Every entry in this file is a machine-learned estimate of what the listed functional would return, not a calculated or measured result. Some random noise has been added.

Modelling the Co–B complex (Co_i–B_Cd) in zincblende CdTe (F-43m, No. 216) with ML-predicted HSE06, one finds that the complex binding energy (energy released on pairing) for neutral defects is 1.99 eV.
The ML-predicted r²SCAN+rVV10 relaxed work of separation for the interface between Au(001) and X2 oxyorthosilicate-structured Y₂SiO₅(1̄11) containing 9.2 atoms of chlorine per square nanometre (remark: this method failed a lab check: a work of adhesion's change between two substrates) is 1.1 J m⁻².
The ML-predicted r2SCAN data give the best-site segregation energy for CoSi on Ge(001) with gallium occupying one Ge site at the interface (remark: an idealized interface) as -0.7 eV.
As for the Lu (hcp)/Si(111) interface with carbon substituting for Si (remark: an idealized interface), the dopant segregation energy (best interface site relative to the semiconductor interior, negative if the interface is preferred) with ML-predicted r2SCAN comes out at about 0.0 eV.
The entry for a substitutional vanadium atom paired with an interstitial Zn atom in diamond cubic elemental silicon records the ML-predicted HSE06 binding energy E$_b$ (positive if bound) for neutral pair from neutral constituents as 1.7 eV.
In ML-predicted HSE06, the complex binding energy (sum of the two neutral formation energies minus that of the neutral pair) associated with the 1NN complex of a single niobium adatom with a single tungsten adatom in monolayer WSe₂ is 0.81 eV.
For the binding energy (neutral pair from neutral constituents, isolated defects minus complex) of a complex of substitutional Se on the O site and Ag in an interstitial position in zinc oxide (ZnO), ML-predicted HSE06 yields -0.1 eV.
The ML-predicted r2SCAN dopant segregation energy (positive if the dopant prefers the semiconductor interior to every interface site) for an interstitial boron atom at the boundary between Si(001) and a film of Pt₅Ga₃ (remark: an idealized interface) is about -3.1 eV.
In this work, the bulk-to-interface transfer energy (dopant energy at the best interface site minus that in the semiconductor) for a substitutional bismuth atom at an interface site in the HfIr₃/Si(001) stack (remark: an idealized interface) at the ML-predicted r2SCAN level is -1.1 eV.
The bulk-to-interface transfer energy (dopant energy at the best interface site minus that in the semiconductor) obtained with ML-predicted r2SCAN for one nitrogen atom in an interstitial position at the junction of Ti and Si(001) (remark: an idealized interface) is -2.50 eV.
Using ML-predicted r²SCAN+rVV10, we find that the relaxed separation energy per unit area for the Pt₃Sn(111)/O-terminated delafossite-structured PdCoO₂(0001) interface with zirconium impurities at 5.6e14 cm⁻² (remark: this method has passed no lab check, and failed one on pairs that react) is 3.2 J m⁻².
